| Formula | Symmetry | Case | Functional | Remark | Result |
|---|---|---|---|---|---|
| BeGeSbP | Cc | (20-1) face | ML-r2SCAN meta-GGA | - | surface energy per unit area 0.88 J/m² |
| β-(Al0.625Ga0.375)2O3/β-(Al0.25Ga0.75)2O3 heterojunction (substrate: β-Ga2O3(010)) | - | - | an ML model of a dielectric-dependent hybrid + SOC | this method failed a lab check | ΔEv (β-Al1.25Ga0.75O3 relative to β-Al0.5Ga1.5O3) -0.14 eV |